Estimated by a model fitted to DFT

Q: What does surrogate HSE06 hybrid DFT give for C on Se's site next to interstitial Mn in zinc-blende ZnSe (F-43m)?
A: The E_bind for neutral defects (energy released on pairing) is 3.41 eV.

Task: estimate the ML-predicted HSE06 hybrid DFT result for the nitrogen–potassium complex (N_{O}–K_{Hf}) in monoclinic HfO2.
Answer: E_bind for K_{Hf}^-1 + N_{O}^+4 → (K_{Hf}–N_{O})^+3 (energy released on pairing) 3.41 eV

Q: What does ML-predicted HSE06 hybrid DFT give for interstitial H next to interstitial H in zinc-blende GaAs (F-43m)?
A: The E_bind for neutral defects (energy released on pairing) is 2.78 eV.

Q: What does surrogate HSE06 hybrid DFT give for the carbon–titanium complex (C_{i}–Ti_{C}) in 4H-SiC?
A: The E_bind for p-type limit, E_F = E_v (energy released on pairing) is 1.38 eV.

Q: What does ML-estimated HSE06 hybrid DFT give for the indium–arsenic complex (In_{Al}–As_{O}) in α-Al2O3?
A: The E_bind for n-type limit, E_F = E_c (energy released on pairing) is 0.17 eV.

Q: What does ML-estimated HSE06 hybrid DFT give for the hydrogen–hydrogen complex (H_{i}–H_{i}) in rutile GeO2?
A: The E_bind for n-type limit, E_F = E_c (energy released on pairing) is 0.23 eV.

Q: What does estimated HSE06 hybrid DFT give for the vacancy–calcium complex (V_{Zr}–Ca_{Zr}) in monoclinic ZrO2?
A: The E_bind for Fermi level at the host's own trapped hole's level (energy released on pairing) is 1.23 eV.

Task: estimate the ML-predicted HSE06 hybrid DFT result for the vacancy–boron complex (V_{Hf}–B_{Hf}) in ZrHfO4 (No. 7) (compositionally ordered alloy).
Answer: E_bind for B_{Hf}^0 + V_{Hf}^0 → (B_{Hf}–V_{Hf})^0 (energy released on pairing) 1.22 eV

Q: What does surrogate HSE06 hybrid DFT give for the cobalt–carbon complex (Co_{i}–C_{i}) in c-Si?
A: The E_bind for C_{i}^-1 + Co_{i}^+1 → (C_{i}–Co_{i})^0 (energy released on pairing) is 1.48 eV.

Q: What does ML-HSE06 hybrid DFT give for the yttrium–tellurium complex (Y_{Zn}–Te_{O}) in B4 ZnO?
A: The E_bind for neutral defects (energy released on pairing) is 0.03 eV.

Task: estimate the ML-HSE06 hybrid DFT result for the silicon–phosphorus complex (Si_{Ga}–P_{O}) in monoclinic Ga2O3.
Answer: E_bind for Fermi level at the host's own trapped hole's level (energy released on pairing) -1.34 eV

Q: What does ML-HSE06 hybrid DFT give for the iron–calcium complex (Fe_{Ge}–Ca_{Ge}) in zinc-blende SiGe (compositionally ordered alloy)?
A: The E_bind for Ca_{Ge}^0 + Fe_{Ge}^0 → (Ca_{Ge}–Fe_{Ge})^0 (energy released on pairing) is 0.59 eV.